compound  symmetry  system  theory  remark  result
CoRh6Pt  P4/mmm  -  ML-r²SCAN  -  estimated band gap 0.00 eV
amorphous B43Pt32Si25 oxide  -  -  ML-r²SCAN+rVV10  a learned potential made the glass  Young modulus 48.1 GPa
Rh(001) deposited on ZnO(11$\bar{2}$0)  -  -  ML-r²SCAN+rVV10 with HSE06 band edges  -  n-type Schottky barrier height 0.36 eV
tetragonal NaGeBO$_4$  I$\bar{4}$, no. 82  -  ML-HSE06  -  ΔE$_f$ -2.09 eV atom⁻¹
tetragonal Tl$_2$CaTe$_2$  P4/nmm, no. 129  -  ML-HSE06 with spin-orbit coupling where it matters, averaged at 300 K, over all directions  -  direction-averaged hole mass from HSE06 0.278 m_e
Zr2BeZnN4  P3m1  -  ML-r²SCANh  -  low-frequency dielectric constant 33.9
NiPtSe2Br2  P-1  -  ML-r²SCAN+rVV10  -  m$_e$* 0.81 m_e
a-Ge–Si–P–Se (9 at.% Ge, 15 at.% Si, 4 at.% P and 72 at.% Se)  -  -  ML-r²SCAN  a learned potential made the glass  ε$_s$ 6.83
In$_{0.75}$Al$_{0.25}$P–In$_{0.6875}$Ga$_{0.3125}$P heterointerface on a (001) In$_{0.875}$Al$_{0.125}$As substrate  -  -  ML-HSE06 + spin-orbit coupling  this method failed a lab check  valence band lineup (In$_{0.75}$Al$_{0.25}$P measured from In$_{0.6875}$Ga$_{0.3125}$P) -0.17 eV
P63/mmc Cd(10-11) on F-43m GaSb(111)B, fit 3  -  -  ML-r²SCAN+rVV10 with HSE06 band edges  this method failed a lab check  n-type Schottky barrier height 0.64 eV
SrZnF$_4$(001) with a PaAs(100) overlayer  -  -  ML-r²SCAN+rVV10  this method failed a lab check  work of separation 1.27 J m⁻²
Ti with S in solid solution (500 K)  -  -  ML-r²SCAN  -  Gibbs energy of GB segregation -0.51 eV
a-ScTiZrO$_x$ (Sc:Ti:Zr = 71:25:4)  -  -  ML-r²SCAN with HSE06's shift  a learned potential made the glass; this method failed a lab check  estimated optical gap E$_{opt}$ from Tauc extrapolation 4.50 eV
Mg(0001) on PbWO4(101) (scheelite structure)  -  -  ML-r²SCAN+rVV10 with HSE06 band edges  -  n-type Schottky barrier height 1.07 eV
Ge  P63/mmc  (0001) surface, from the bulk band edges  ML-HSE06  -  ionization potential 4.71 eV
Ir$_2$Si on Ga$_2$AsSb(110)  -  -  ML-r²SCAN  -  γ$_{int}$ 0.73 J m⁻²
rhombohedral Li$_3$Y$_4$AgSe$_2$S$_6$  R$\bar{3}$m, no. 166  -  ML-r²SCAN  without LO-TO splitting  highest-frequency Γ mode without LO–TO splitting 366 cm^-1
a-Ga–Si–Te–Se (6 at.% Ga, 28 at.% Si, 18 at.% Te and 48 at.% Se)  -  -  ML-r²SCAN+D3  a learned potential made the glass  estimated band gap (tail states excluded) 1.85 eV
tetragonal HfGeO$_4$  I4$_1$/a, no. 88  nitrogen dopant on an oxygen site  an ML model of the study of a defect (r²SCAN, against HSE06's band edges)  further charges may be stable  formation energy of the defect with the Fermi level at mid-gap, under growth conditions that favour it 2.34 eV
orthorhombic CaMgGe  Pnma, no. 62  iron dopant on a magnesium site, in the growth that favours it most  ML-r²SCAN with HSE06 band edges  further charges may be stable  defect formation energy E^f for a mid-gap Fermi level 0.94 eV
P-6c2 BaTiSi3O9(0001) on I-42d CuGaSe2(101)  -  -  ML-r²SCAN+rVV10 with HSE06 band edges  -  valence band lineup (BaTiSi$_3$O$_9$ measured from CuGaSe$_2$) -2.76 eV
monoclinic CuCa$_5$O$_6$  C2/m, no. 12  (10$\bar{1}$) face, from the bulk band edges  ML-r²SCAN  -  ionization potential 3.86 eV
hexagonal Ta$_2$CuAl$_3$  P6$_3$/mmc, no. 194  -  ML-r²SCAN  -  incompressibility 178 GPa
YGa$_2$ on AlSb(001)  -  -  ML-r²SCAN  -  γ$_{int}$ 0.34 J m⁻²
orthorhombic CaBiN  Pbcm, no. 57  -  ML-r²SCAN  without LO-TO splitting  highest-frequency Γ mode without LO–TO splitting 875 cm^-1
cubic K$_2$TeCl$_6$  Fm$\bar{3}$m, no. 225  (331) face  ML-r²SCAN+rVV10  -  E$_{surf}$ 0.17 J m⁻²
amorphous La0.9Ga0.1O1.5 on Si  -  -  ML-r²SCAN with hybrid band edges  a learned potential made the glass; this method failed a lab check  conduction band lineup (La$_{0.9}$Ga$_{0.1}$O$_{1.5}$ measured from Si) 1.81 eV
a-Pb–Sb–S (19 at.% Pb, 61 at.% Sb and 20 at.% S)  -  -  ML-r²SCAN+rVV10  a learned potential made the glass  Young modulus 30.0 GPa
C44H30As4  P-1  -  ML-r²SCAN+rVV10  -  m$_h$* 5.5 m_e
a-Hf-Ta-O-N (cation ratio Hf:Ta = 57:43, N/(N+O) = 0.5)  -  -  ML-r²SCAN with HSE06's shift  a learned potential made the glass; this method failed a lab check  estimated optical gap E$_{opt}$ from Tauc extrapolation 3.15 eV
orthorhombic Gd$_2$HfO$_5$  Cmcm, no. 63  (110) face, from the bulk band edges  ML-HSE06  -  ionization potential 6.55 eV
triclinic C$_7$H$_7$Ta$_3$O$_2$S  P$\bar{1}$, no. 2  -  ML-r²SCAN+rVV10  -  incompressibility 25.3 GPa